- LiMnVF7 in Cc: ML-r2SCAN+U and HSE06 electronic part of the relative permittivity (εel) 2.3
- AgCo2O4 in Pbcm: ML-r2SCAN+U effective mass (holes) 3.2 m_e
- Y2ZnNiSe5 in Pm, temperature: 300: ML-r2SCAN+rVV10 r2SCAN-BTE orientationally averaged lattice thermal conductivity at 300 K in the isotopically pure limit 1.7 W/(m·K)
- LaY2MgU3O13 in P-1: ML-r2SCAN+U and PBEsol+U electronic part of the relative permittivity (εel) 5.0